Learned estimates of DFT results for possibly hypothetical materials (not calculations)

Calculations on Si0.21875Ge0.78125/Si on Zn0.4375Mg0.5625S(110) with ML-HSE06 + SOC (remark: this method failed a lab check) yield a CBO (Si relative to Si$_{0.21875}$Ge$_{0.78125}$) of -0.28 eV. With ML-BEEF-vdW, on RPBE's structures, we obtain for the triclinic Sr$_{3}$Ti$_{2}$Si(BO$_{3}$)$_{6}$ (11-1) surface (P-1) an E$_{ads}$(N) from BEEF-vdW of 2.27 eV. Calculations on Ca2Gd(CO3)2F3 (Pbcn) with ML-HSE06 yield a high-frequency dielectric constant of 2.57. With ML-r2SCAN, we obtain for SiPH glass (atomic ratio Si:P:H = 31:28:41, ρ = 2.045 g/cm³) (remark: a learned potential made the glass) an ε$_{s}$ of 9.4. With an ML model of a dielectric-dependent hybrid + SOC, we obtain for SrSnO3/KTaO3 on PrScO3(001) (remark: this method failed a lab check) a VBO (SrSnO$_{3}$ relative to KTaO$_{3}$) of -0.49 eV. With ML-RPBE, we obtain for the hexagonal Ta$_{4}$GeC$_{2}$N (11-20) surface (P-6m2) a ΔE_H (RPBE) of -0.67 eV. With ML-r2SCAN, we obtain for hexagonal Ir$_{6}$Pb$_{5}$Bi (P-62m) an electrical resistivity at 300 K of 32.2 micro-ohm cm. With ML-r²SCAN+rVV10, we obtain for the SnTe(111) (Fm-3m)/WS$_{2}$(0001) (P6$_{3}$/mmc) interface (remark: this method failed a lab check) a work of separation per unit area of 0.28 J m⁻². Calculations on Y17ZnIn3Ni4As15 (P-4m2) with ML-r2SCAN yield a formation enthalpy of -1.36 eV atom⁻¹. With ML-r²SCAN with HSE06 band edges, we obtain for P on Si's site in Ca2Si (Pnma) (remark: further charges may be stable) a transition level ε(+/0) measured from the VBM of 0.69 eV. Calculations on monoclinic BaSnV$_{2}$O$_{8}$ (C2/m) with ML-r2SCAN yield a static relative permittivity of 10.6. With ML-r²SCAN+rVV10 with HSE06 band edges, we obtain for Y$_{3}$TaO$_{7}$(110) (C222$_{1}$) with a CoGa(111) (Pm-3m) overlayer (remark: this method failed a lab check) a Φ$_{Bn}$ of 1.48 eV. With ML-r2SCAN, we obtain for hexagonal RuAs (P-6m2) a mean linear CTE at 300 K of 7.9 ppm/K. With ML-r²SCAN with hybrid band edges, we obtain for amorphous Hf$_{0.9}$Dy$_{0.1}$O$_{1.95}$ on top of Si (remark: a learned potential made the glass; this method failed a lab check; 4f levels left out) an electron tunneling barrier of 1.55 eV. With ML-r2SCAN, we obtain for a Zr$_{3}$Ir contact on InAlP$_{2}$(110) a γ$_{int}$ of -0.49 J m⁻². With ML-r2SCAN, we obtain for a ScCu contact on AlN(10-10) a γ$_{int}$ of 0.85 J m⁻².